Estimates, from a fitted model

The accepted ML-estimated lattice constant a of cubic Ce0.71La0.29B6 (space group Pm-3m) is 4.52 Å.